Surrogate-model predictions

According to estimated r2SCAN+rVV10, cubic PtP2(110) on an orthorhombic Bi2S3(100) substrate has an ideal work of separation of 0.69 J/m2. According to estimated r2SCAN+rVV10, tetragonal Zr2Ni(110) on a hexagonal Mg(0001) substrate has an ideal work of separation of 2.18 J/m2. At the estimated r2SCAN+rVV10 level, MAX-phase Zr2InN(0001) on a hexagonal V2AlC(0001) substrate shows an ideal work of separation of 4.53 J/m2. At the estimated r2SCAN+rVV10 level, I-42d CuPN2(101) on Fm-3m NaF(100) shows an ideal work of separation of 0.55 J/m2. According to estimated r2SCAN+rVV10, I4/mmm NbGa3(112) on P-3m1 Ta2C(0001) has an ideal work of separation of 4.28 J/m2. According to estimated r2SCAN+rVV10, R-3 CaSnO3(10-14) on Cmc21 Bi2GeO5(110) has an ideal work of separation of 1.41 J/m2. According to estimated r2SCAN+rVV10, rhombohedral RbTbSe2(10-11) on a cubic BeS(110) substrate has an ideal work of separation of 0.28 J/m2. At the estimated r2SCAN+rVV10 level, cubic MgSe2(110) on an antifluorite Mg2Si(110) substrate shows an ideal work of separation of 1.5 J/m2.